# Approximate values from a learned model for materials that may not exist (not first-principles results)

At the ML-HSE06 + spin-orbit coupling level, the InxAl1−xSb (x = 0.8125)/InxAl1−xSb (x = 0.625) interface (substrate: InP0.5625Sb0.4375(110)) (remark: this method failed a lab check) shows a valence band offset E_v(first layer) − E_v(second layer) of 0.14 eV.
At the ML-r2SCAN+rVV10 with HSE06 band edges level, Ni (001) on an In2O3 (11−20) (corundum type) substrate shows a Φ_Bn of -0.47 eV.
At the ML-r²SCAN level, Y3Cu9Ag6Pd in R3m, No. 160 shows an incompressibility of 110 GPa.
According to ML-r2SCAN+rVV10, BL RbIO3 (remark: this method failed a lab check) has a work of separation W_sep of 0.461 J m-2.
At the ML-r2SCAN+rVV10 with HSE06 band edges level, hexagonal BN (0001) on a TiNiSn (110) substrate shows a valence band offset E_v(film) − E_v(substrate) of -2.67 eV.
According to ML-r²SCAN, tungsten in platinum at 400 K has a free energy of grain boundary segregation of -0.06 eV.
According to ML-r2SCAN+rVV10, Zn3(PO4)2 in R-3m (at 300 K) has a lattice thermal conductivity without isotope scattering of 2.36 W/(m K).
According to ML-r2SCAN+rVV10 with HSE06 band edges, Immm CsO(011) on I-42d CuGaS2(110) has a valence band offset E_v(film) − E_v(substrate) of 1.20 eV.
According to ML-r²SCAN, largely disordered TlZn on top of ZrO2 (remark: a learned potential made the glass) has a work of separation W_sep without relaxation of 0.50 J m-2.
According to ML-r2SCAN+rVV10, Pnma BaH2(100) on I41/amd YSi2(103), fit 2 (remark: this method failed a lab check) has a W_sep of 1.12 J m-2.
According to ML-r²SCAN, Ba3Al7V3Zn2In3 in Cmcm, No. 63 has a plasma energy ħω_p of 1.86 eV.
According to ML-r²SCAN, amorphous Si94Ta6 oxynitride with 39% N (remark: a learned potential made the glass) has a ΔE_f of -2.07 eV/atom.